Task: estimate the ML-HSE06 with spin–orbit coupling result for ZnSe0.5625Te0.4375/Al0.5Ga0.5As0.875Sb0.125 on Si0.75Ge0.25(110) (remark: this method failed a lab check).
Answer: band offset VBM(ZnSe0.5625Te0.4375) − VBM(Al0.5Ga0.5As0.875Sb0.125) -0.3 eV

Task: estimate the ML-r²SCAN with HSE06 band edges result for GaAs(110) contacted by Mo3Ga (remark: this method failed a lab check).
Answer: Schottky barrier Φn 0.5 eV

Task: estimate the ML-r²SCAN+rVV10 result for CaCuCrTe3 [P21/m, monoclinic].
Answer: predicted E_gap 0.1 eV

Q: What does ML-r²SCAN give for one silver and one ruthenium atom with their lattice sites swapped in La2RuAgS [P4/mmm, tetragonal] (charge: 0)?
A: The swap energy ΔE_swap for two nearby atoms is 1.3 eV.

Task: estimate the ML-r²SCAN+rVV10 result for orthorhombic OsAs2(010)/cubic Ge(111), coincidence cell 2 (remark: this method failed a lab check).
Answer: work of separation 1.8 J/m^2

Q: What does ML-r²SCAN give for InMo2O4 [P-6m2, hexagonal]?
A: The compression modulus is 75 GPa.

Task: estimate the ML-r²SCAN result for HfV2Pd8 [C2/m, monoclinic] (remark: without LO-TO splitting).
Answer: highest phonon wavenumber at q = 0 (without LO–TO splitting) 237 1/cm

Task: estimate the ML-r²SCAN+rVV10 result for Cs6Au2I2Br [C2/m, monoclinic].
Answer: formation energy per atom -1.1 eV/atom

Task: estimate the ML-r²SCAN with hybrid band edges result for the 4H-SiC–a-Ba0.8Ge0.2O1.2 interface (remark: a learned potential made the glass; this method failed a lab check).
Answer: conduction-edge offset (Ba0.8Ge0.2O1.2 relative to 4H-SiC) -0.1 eV

Q: What does ML-r²SCAN+rVV10 give for In(101) on Al-ended AlB2(10−14) (aluminium diboride structure) (remark: this method failed a lab check)?
A: The work of separation is 1.4 J/m^2.

Q: What does ML-r²SCAN give for Cd3Pt on top of a-Al2O3 (remark: a learned potential made the glass)?
A: The unrelaxed work of adhesion is 0.7 J/m^2.

Task: estimate the ML-r²SCAN result for Sr4CdO5 [C2/m, monoclinic].
Answer: formation energy per atom -2.6 eV/atom